Machine-learning estimates, not calculations

We ran surrogate r²SCAN+rVV10 on a monoclinic Pd7Se2(001)/cubic YMg(110) junction and found that its work of separation per unit area is 3.65 J/m2.
When an AlB2-type YSi2(10-11)/monoclinic Pd5B2(100) junction is calculated with surrogate r²SCAN+rVV10, the work of separation per unit area is 2.92 J/m2.
When P63mc InN(10-10) on P-3m1 Nd2O2Se(0001) is calculated with surrogate r²SCAN+rVV10, the work of separation per unit area is 1.28 J/m2.
We ran surrogate r²SCAN+rVV10 on a hexagonal ZnO(0001)A/6H SiC(0001)A junction and found that its work of separation per unit area is 5.7 J/m2.
When an orthorhombic CuSbS2(001)/orthorhombic SrH2(001) junction is calculated with surrogate r²SCAN+rVV10, the work of separation per unit area is 1.12 J/m2.
When a trigonal SrMg2As2(0001)/hexagonal Li3As(0001) junction is calculated with surrogate r²SCAN+rVV10, the work of separation per unit area is 1.39 J/m2.
When Fm-3m SrCl2(111) on F-43m CdS(110) is calculated with surrogate r²SCAN+rVV10, the work of separation per unit area is 0.36 J/m2.
We ran surrogate r²SCAN+rVV10 on P63/mmc Pm(0001) on P-3m1 MgBr2(0001) (remark: this method failed a lab check: work of separation) and found that its work of separation per unit area is 0.73 J/m2.